# Machine-learning estimates for possibly hypothetical materials (not calculations)

| compound | symmetry | system | method | remark | result |
|---|---|---|---|---|---|
| BaLaInTiO₆ | R3 | hydrogen at an interstitial site (Hᵢ) | an ML model of the study of a defect (r2SCAN, against HSE06's band edges, with one trapped carrier's self-interaction removed) | further charges may be stable | defect formation energy at mid-gap under the most favorable growth conditions 0.9 eV |
| LuMn₃BC₃O₁₄ | P1̄ | oxygen self-interstitial (Oᵢ), at the allowed chemical potentials that minimize its formation energy | ML-r2SCAN with HSE06 band edges | further charges may be stable | formation energy for EF in the middle of the band gap 2.3 eV |
| Y₂OSe₂ | P2₁/c | yttrium self-interstitial (Yᵢ), at the allowed chemical potentials that minimize its formation energy | ML-r2SCAN with HSE06 band edges | further charges may be stable | formation energy for EF in the middle of the band gap 4.6 eV |
| ordered Hg₀.₅Cd₀.₅S | Pmn2₁ | copper at the mercury position (CuHg), at the allowed chemical potentials that minimize its formation energy | ML-r2SCAN+rVV10 with HSE06 band edges | further charges may be stable | formation energy for EF in the middle of the band gap 0.5 eV |
| scheelite-type yttrium phosphate | - | yttrium self-interstitial (Yᵢ), at the allowed chemical potentials that minimize its formation energy | ML-r2SCAN with HSE06 band edges | further charges may be stable | formation energy for EF in the middle of the band gap 6.7 eV |
| Zn2InAsN4 | I-4 | In vacancy, in the growth that favours it most | ML-r2SCAN with HSE06 band edges | further charges may be stable | formation energy for EF in the middle of the band gap 5.7 eV |
| KYMg₄Se₄S₂ | P3̄m1 | barium at the potassium position (BaK), at the allowed chemical potentials that minimize its formation energy | ML-r2SCAN with HSE06 band edges | further charges may be stable | formation energy for EF in the middle of the band gap -0.7 eV |
| Zr₃Zn₄Se₆Br₈Cl₆ | P1̄ | gallium at the zirconium position (GaZr) | an ML model of the study of a defect (r2SCAN+rVV10, against HSE06's band edges) | further charges may be stable | defect formation energy at mid-gap under the most favorable growth conditions 1.0 eV |
| Mg₂PaN₃ | Immm | scandium at the protactinium position (ScPa) | an ML model of the study of a defect (r2SCAN, against HSE06's band edges) | further charges may be stable | defect formation energy at mid-gap under the most favorable growth conditions 0.3 eV |
| Na2S | Fm-3m | Mg on Na's site, in the growth that favours it most | ML-r2SCAN with HSE06 band edges | further charges may be stable | formation energy for EF in the middle of the band gap -0.6 eV |
| NbO₃ | P1̄ | oxygen vacancy (VO), at the allowed chemical potentials that minimize its formation energy | ML-r2SCAN+rVV10 with HSE06 band edges | further charges may be stable | formation energy for EF in the middle of the band gap 0.1 eV |
| Ag₂HgSiTe₂Se₂ | C2 | oxygen at an interstitial site (Oᵢ) | an ML model of the study of a defect (r2SCAN+rVV10, against HSE06's band edges) | further charges may be stable | defect formation energy at mid-gap under the most favorable growth conditions 2.1 eV |
| CuSi2N3 | Cc | interstitial Cu, in the growth that favours it most | ML-r2SCAN with HSE06 band edges | further charges may be stable | formation energy for EF in the middle of the band gap 4.1 eV |
| gallium antimonide | F4̄3m | magnesium at the gallium position (MgGa), at the allowed chemical potentials that minimize its formation energy | ML-r2SCAN+rVV10 with HSE06 band edges | further charges may be stable | formation energy for EF in the middle of the band gap 0.3 eV |
| RbBSe₃ | P2₁/c | hydrogen at an interstitial site (Hᵢ), at the allowed chemical potentials that minimize its formation energy | ML-r2SCAN+rVV10 with HSE06 band edges | further charges may be stable | formation energy for EF in the middle of the band gap 1.1 eV |
| CaAgSbTe₃ | P2₁/m | cadmium at the silver position (CdAg), at the allowed chemical potentials that minimize its formation energy | ML-r2SCAN+rVV10 with HSE06 band edges | further charges may be stable | formation energy for EF in the middle of the band gap 0.6 eV |
| Ga2O3 | Cmc21 | S on O's site, in the growth that favours it most | ML-r2SCAN with HSE06 band edges | further charges may be stable | formation energy for EF in the middle of the band gap 0.6 eV |
| CdAlSbSe | R3m | hydrogen at an interstitial site (Hᵢ), at the allowed chemical potentials that minimize its formation energy | ML-r2SCAN+rVV10 with HSE06 band edges | further charges may be stable | formation energy for EF in the middle of the band gap 1.7 eV |
| DyZnAsO | P4/nmm | hydrogen at an interstitial site (Hᵢ) | an ML model of the study of a defect (r2SCAN, against HSE06's band edges) | further charges may be stable | defect formation energy at mid-gap under the most favorable growth conditions 1.7 eV |
| Ag₂GeTeS₂ | Cc | tellurium vacancy (VTe), at the allowed chemical potentials that minimize its formation energy | ML-r2SCAN+rVV10 with HSE06 band edges | further charges may be stable | formation energy for EF in the middle of the band gap 1.0 eV |
| ordered ZnTe₀.₇₅S₀.₂₅ | P4̄3m | zinc vacancy (VZn), at the allowed chemical potentials that minimize its formation energy | ML-r2SCAN with HSE06 band edges | further charges may be stable | formation energy for EF in the middle of the band gap 0.6 eV |
| SrSnS3 | Pnma | F on S's site, in the growth that favours it most | ML-r2SCAN with HSE06 band edges | further charges may be stable | formation energy for EF in the middle of the band gap 0.4 eV |
| RbLuP2S6 | P-1 | S vacancy, in the growth that favours it most | ML-r2SCAN+rVV10 with HSE06 band edges | further charges may be stable | formation energy for EF in the middle of the band gap 0.7 eV |
| ordered MgTe₀.₅Se₀.₅ | Cm | nickel at the magnesium position (NiMg), at the allowed chemical potentials that minimize its formation energy | ML-r2SCAN+rVV10 with HSE06 band edges | further charges may be stable | formation energy for EF in the middle of the band gap 1.0 eV |
| Cs2Cd2Te3 | P212121 | N on Te's site | an ML model of the study of a defect (r2SCAN+rVV10, against HSE06's band edges) | further charges may be stable | defect formation energy at mid-gap under the most favorable growth conditions 3.5 eV |
| ordered In₀.₅Al₀.₅F₂ | P4/mmm | oxygen at the fluorine position (OF), at the allowed chemical potentials that minimize its formation energy | ML-r2SCAN with HSE06 band edges | further charges may be stable | formation energy for EF in the middle of the band gap 0.5 eV |
| ordered CuIn₀.₅Al₀.₅Se₀.₅S₁.₅ | P1 | fluorine at the selenium position (FSe) | an ML model of the study of a defect (r2SCAN, against HSE06's band edges) | further charges may be stable | defect formation energy at mid-gap under the most favorable growth conditions 1.6 eV |
| germanium disulfide | P4₂/nmc | antimony at the germanium position (SbGe), at the allowed chemical potentials that minimize its formation energy | ML-r2SCAN+rVV10 with HSE06 band edges | further charges may be stable | formation energy for EF in the middle of the band gap 1.3 eV |
| Ti₂Ni₂GaSb | I4̄2d | tellurium at the antimony position (TeSb), at the allowed chemical potentials that minimize its formation energy | ML-r2SCAN with HSE06 band edges | further charges may be stable | formation energy for EF in the middle of the band gap -0.1 eV |
| Tb₃SiGeCl₃O₇ | P6̄m2 | hydrogen at an interstitial site (Hᵢ) | an ML model of the study of a defect (r2SCAN+rVV10, against HSE06's band edges) | further charges may be stable | defect formation energy at mid-gap under the most favorable growth conditions 1.2 eV |
| Ag3NbS4 | P-43m | N on S's site, in the growth that favours it most | ML-r2SCAN+rVV10 with HSE06 band edges | further charges may be stable | formation energy for EF in the middle of the band gap 3.0 eV |
| ordered Cu₂Cd₀.₅Zn₀.₅GeO₄ | P2 | zinc self-interstitial (Znᵢ), at the allowed chemical potentials that minimize its formation energy | ML-r2SCAN with HSE06 band edges | further charges may be stable | formation energy for EF in the middle of the band gap 2.9 eV |